Calculated results with some random noise added

When interstitial C beside As in place of one Si atom in 4H-SiC is calculated with approximate HSE06, the binding energy (Fermi level at mid-gap) is 0.23 eV.

When a S_O substitution next to a S_O substitution in β-Ga2O3 [C2/m] is calculated with approximate HSE06, the binding energy when E_F lies at mid-gap is -0.05 eV.

When F at a site normally held by O next to substitutional N on the O site in HfZrO4 [Pc] (an ordered alloy) is calculated with approximate HSE06, the binding energy (positive if they attract) (F_O(0) + N_O(-1) → F_O–N_O(-1)) is 0.43 eV.

We ran approximate HSE06 on a complex of an Al_Hf substitution and Al replacing a Hf atom in HfO2 [Pca21] (remark: the host may rearrange around Al_Hf–Al_Hf(0)) and found that its defect-pair binding energy for Al_Hf(0) + Al_Hf(0) → Al_Hf–Al_Hf(0) is 1.5 eV.